# Estimates from a network trained on simulations for possibly hypothetical materials (not simulated directly)

tetragonal BaCuSn₂O₆ (space group I4/mmm, No. 139), neutral O vacancy (V_O), O-rich regime / ML-DFT (r2SCAN) / formation energy E_f 3.50 eV
rhombohedral CoO₂H (space group R3̄m, No. 166), neutral O vacancy (V_O), O-rich regime / ML-r2SCAN+U / formation energy E_f 3.72 eV
hexagonal ZnCu₂ (space group P6₃/mmc, No. 194), neutral Zn vacancy (V_Zn), Zn-rich regime / ML-DFT (r2SCAN) / formation energy E_f 1.11 eV
orthorhombic Sc₂GaN₃ (space group Pmn2₁, No. 31), neutral N vacancy (V_N), N-rich regime / ML-DFT (r2SCAN) / formation energy E_f 2.35 eV
monoclinic Mn₂Ta₈O₂₁ (space group C2/m, No. 12), neutral O vacancy (V_O), O-rich regime / ML-DFT (r2SCAN) / formation energy E_f 5.48 eV
orthorhombic PdPtSi (space group Pnma, No. 62), neutral Si vacancy (V_Si), Si-rich regime / ML-DFT (r2SCAN) / formation energy E_f 2.20 eV
orthorhombic Ba₂YFe₁₀Bi₃O₂₃ (space group P2₁2₁2₁, No. 19), neutral O vacancy (V_O), O-rich regime / ML-DFT (r2SCAN) / formation energy E_f 3.02 eV
RaAg2MnGe2O8 (space group P-3), neutral O vacancy, O-rich / ML-r2SCAN+U / formation energy E_f 2.67 eV
tetragonal AgIn₄AlSe₈ (space group P4̄2m, No. 111), neutral In vacancy (V_In), In-rich regime / ML-r2SCAN+rVV10 / formation energy E_f 3.24 eV
orthorhombic SrAuIn (space group Pnma, No. 62), neutral Sr vacancy (V_Sr), Sr-rich regime / ML-DFT (r2SCAN) / formation energy E_f 2.44 eV
ScTiVN3 (space group P3m1), neutral N vacancy, N-rich / ML-DFT (r2SCAN) / formation energy E_f 2.75 eV
rhombohedral Ag₃GeO₄ (space group R3̄, No. 148), neutral O vacancy (V_O), O-rich regime / ML-r2SCAN+rVV10 / formation energy E_f 1.37 eV
tetragonal CaLa₅S₈ (space group I4̄, No. 82), neutral La vacancy (V_La), La-rich regime / ML-r2SCAN+rVV10 / formation energy E_f 2.19 eV
tetragonal CePtGe (space group I4₁md, No. 109), neutral Pt vacancy (V_Pt), Pt-rich regime / ML-DFT (r2SCAN) / formation energy E_f 2.29 eV
rhombohedral ZnSnO₃ (space group R3c, No. 161), neutral Sn vacancy (V_Sn), Sn-rich regime / ML-DFT (r2SCAN) / formation energy E_f 10.62 eV
CaY2Po4 (space group Cmcm), neutral Po vacancy, Po-rich / ML-r2SCAN+rVV10 / formation energy E_f 3.04 eV